Values estimated by a neural network (not simulated directly).

ML-DFT (r2SCAN) gives Ag₇Zn₂Ga₂ [Imm2] an imaginary part of the dielectric constant at a wavelength of 633 nm of 14.8.